This document contains no calculations or measurements, only machine-learned estimates of what each named method would give. Some random noise has been added.

System: Y on B's site next to interstitial Pt in BN (F-43m); functional: estimated HSE06 hybrid DFT; binding energy E_b for neutral pair from neutral constituents (positive means attraction): 1.1 eV.
Question: For the S_O-C_O associate in tetragonal SrTiO₃, what is the pairing energy (positive if bound) for neutral pair from neutral constituents in estimated HSE06 hybrid DFT? Answer: about 1.2 eV.
The table lists the estimated HSE06 hybrid DFT binding energy for neutral defects (energy released on pairing) for the vacancy-copper pair (Va_N–Cu_i) in h-BN as 3.9 eV.
In the estimated HSE06 hybrid DFT description of interstitial W next to interstitial Ag in α-quartz GeO₂, the binding energy (positive if they attract) (between neutral defects) is 0.4 eV.
Entry for P-site N adjacent to Co in an interstitial position (N_P–Co_i) in zinc blende indium monophosphide (#216): estimated HSE06 hybrid DFT binding energy (positive if they attract) (between neutral defects) = 0.71 eV.
The complex binding energy for neutral defects (positive = bound) that estimated HSE06 hybrid DFT assigns to the vacancy–Au complex (V_As–Au_Al) in zinc-blende aluminium arsenide (F-43m, no. 216) is 3.5 eV.
Q: What is the estimated HSE06 hybrid DFT pair binding strength (energy by which the neutral pair lies below its separate neutral constituents) for a single Ni adatom and the Si-on-Mo substitution on neighbouring sites in MoSe2 monolayer? A: 2.91 eV.
